According to ML-r²SCAN with HSE06's shift, Si0.69Ca0.27B0.04O1.71 glass (remark: a learned potential made the glass; this method failed a lab check) has an estimated optical band gap Eg from the Tauc plot of 6.7 eV.

At the ML-r²SCAN with HSE06's shift level, Si0.69B0.17Ge0.14O1.92 glass (remark: a learned potential made the glass; this method failed a lab check) shows an estimated optical band gap Eg from the Tauc plot of 6.5 eV.

According to ML-r²SCAN with HSE06's shift, amorphous Si76Zr24 oxynitride with 37% N (remark: a learned potential made the glass; this method failed a lab check) has an estimated optical band gap Eg from the Tauc plot of 3.9 eV.

At the ML-r²SCAN with HSE06's shift level, Si0.52Ti0.33Na0.08Mg0.07O1.81 glass (remark: a learned potential made the glass; this method failed a lab check) shows an estimated optical band gap Eg from the Tauc plot of 4.6 eV.

According to ML-r²SCAN with HSE06's shift, hafnium indium tungsten oxynitride glass (In/(Hf+In+W) = 0.14, W/(Hf+In+W) = 0.13, N/(N+O) = 0.2) (remark: a learned potential made the glass; this method failed a lab check) has an estimated optical band gap Eg from the Tauc plot of 3.5 eV.

At the ML-r²SCAN with HSE06's shift level, As0.06Te0.21Se0.73 glass (remark: a learned potential made the glass; this method failed a lab check) shows an estimated optical band gap Eg from the Tauc plot of 1.0 eV.

At the ML-r²SCAN with HSE06's shift level, amorphous B42Mg38Co20 oxide (remark: a learned potential made the glass; this method failed a lab check) shows an estimated optical band gap Eg from the Tauc plot of 4.4 eV.

At the ML-r²SCAN with HSE06's shift level, Al0.62Si0.32Nb0.06O1.72 glass (remark: a learned potential made the glass; this method failed a lab check) shows an estimated optical band gap Eg from the Tauc plot of 4.7 eV.

According to ML-r²SCAN with HSE06's shift, Sn0.13Ge0.04Sb0.1Se0.73 glass (remark: a learned potential made the glass; this method failed a lab check) has an estimated optical band gap Eg from the Tauc plot of 1.2 eV.

At the ML-r²SCAN with HSE06's shift level, melt-quenched amorphous Ag57Se26S17 (remark: a learned potential made the glass; this method failed a lab check) shows an estimated optical band gap Eg from the Tauc plot of 1.2 eV.

At the ML-r²SCAN with HSE06's shift level, Hf0.61Ti0.39O2 glass (remark: a learned potential made the glass; this method failed a lab check) shows an estimated optical band gap Eg from the Tauc plot of 4.2 eV.

At the ML-r²SCAN with HSE06's shift level, Hf0.41Zr0.37Al0.22O1.89 glass (remark: a learned potential made the glass; this method failed a lab check) shows an estimated optical band gap Eg from the Tauc plot of 5.3 eV.